- Pt3Al (space group Pm-3m), single Al ↔ Pt site swap, charge: 0: ML-r²SCAN antisite pair formation energy (nearby sites) 1.54 eV
- CdTe2 (space group Pa-3), single Te ↔ Cd site swap, charge: 0: ML-r²SCAN antisite pair formation energy (nearby sites) 2.48 eV
- Sc2NiGe2 (space group C2/m), single Ge ↔ Sc site swap, charge: 0: ML-r²SCAN antisite pair formation energy (nearby sites) 3.53 eV
- ErYRhPd (space group F-43m), single Er ↔ Y site swap, charge: 0: ML-r²SCAN antisite pair formation energy (nearby sites) -0.01 eV
- MoNi3 (space group P63/mmc), single Ni ↔ Mo site swap, charge: 0: ML-r²SCAN antisite pair formation energy (nearby sites) 1.55 eV
- Zr3TlC (space group Cmcm), single Zr ↔ C site swap, charge: 0: ML-r²SCAN antisite pair formation energy (nearby sites) 6.65 eV
- shandite-type Rh3In2S2, single In ↔ Rh site swap, charge: 0: ML-r²SCAN antisite pair formation energy (nearby sites) 3.23 eV
- Al3Ni (space group Pm-3n), single Ni ↔ Al site swap, charge: 0: ML-r²SCAN antisite pair formation energy (nearby sites) 1.72 eV